Provenance: each value below was estimated by a machine-learned model emulating the named method, and none was calculated or measured. Some random noise has been added.

What does surrogate DFT (r2SCAN) give for the film-substrate work of separation (including relaxation, with the impurity remaining on the surface where it is more stable) of a film of Pd(111) on HfO<sub>2</sub>(210) (polar orthorhombic hafnia type) with a sheet density of 1.3e15 Mg atoms per cm² at the interface (remark: not checked against measurements)? 1.3 J/m^2.
The surrogate hybrid DFT (HSE06) number for the binding energy of the complex (neutral defects, energy cost of separating the pair) of the sulfur–bromine complex (SN–BrN) in cubic BN (F-43m) is about 1.0 eV.
The surrogate r2SCAN+rVV10 value of the relaxed work of adhesion for the Co(0001)/Sn-terminated orthorhombic perovskite-type SrSnO<sub>3</sub>(010) junction incorporating a sheet density of 1.0e15 H atoms per cm² (remark: this method failed a lab check: a work of adhesion's change between two substrates) is 1.2 J/m^2.
Surrogate DFT (r2SCAN) puts the work of adhesion (energy per area to part the interface into relaxed surfaces, leaving the impurity where the energy is lower) for In(101) in contact with Ti-terminated Mn5Si3-type Ti<sub>5</sub>Si<sub>3</sub>(0001) across an interface containing S impurities at 2.1e14 cm⁻² (remark: not checked against measurements) at about 1.48 J/m^2.
System: F on Ge's site next to Pd on Si's site in zinc-blende SiGe (F-43m, an ordered alloy); functional: surrogate hybrid DFT (HSE06); binding energy of the complex (> 0 is attractive) for neutral pair from neutral constituents: 2.35 eV.
When the Sr(001)/Ti-terminated aluminium diboride-type TiB<sub>2</sub>(0001) interface after the addition of N at 11.7 atoms per nm² (remark: this method has passed no lab check, and failed one on pairs that react) is treated with surrogate r2SCAN+rVV10, the work of separation (relaxed, with the impurity staying on whichever surface gives the lower energy) is 2.71 J/m^2.
The interfacial segregation energy obtained with surrogate DFT (r2SCAN) for an extra Mn atom between lattice sites sitting between the ScIn<sub>3</sub> (relaxed from COD 1539387) film and the Si(001) surface (remark: an idealized interface) is -1.51 eV.
